Estimates, from a fitted model

For each compound: ML-estimated C11 [GPa]; ML-estimated hardness [GPa]
SmRu4Sb12 is 175, 4.66
Os$_{0.86}$Ni$_{0.14}$ is 638, 6.0
Rb$_{0.6811}$In$_{0.2919}$Te is 24.4, 0.81
EuB$_{2}$ is 287, 11.1
Co0.09Au0.91 is 195, 1.85
EuAlCo is 111, 3.72
Nb$_{0.98}$Mn$_{2.02}$ is 264, 8.6
F$_{2}$ is 6.3, 0.52
antimony pentafluoride (SbF$_{5}$) is 34.5, 1.45
Ca$_{2}$Sb$_{2}$Te$_{5}$ is 69, 0.88
Fe0.28Pt0.72 is 301, 2.72
Fe$_{0.7}$Cu$_{0.3}$ is 178, 2.96
CsRbCl2 is 36.9, 0.165
Ho1 P12 Ru4 is 286, 11.3
FeMnO$_{3}$ is 290, 9.1
Mg$_{0.1}$Cr$_{0.9}$ is 278, 7.2
Nb$_{3}$InTeI$_{7}$Br is 44.6, 1.76
Sb$_{0.3}$P$_{0.7}$ is 126, 3.66
Cu$_{0.28}$Zn$_{0.72}$O is 198, 5.0
AlClCr is 104, 2.96
Pb$_{0.15}$Zr$_{0.85}$W$_{2}$O$_{8}$ is 136, 5.0
Sm$_{4}$GeRh is 92, 3.60
Tm$_{0.95}$Nd$_{0.05}$ (P6$_{3}$/mmc, #194) is 84, 0.61
Ga$_{0.9}$In$_{0.1}$Sb is 85, 3.96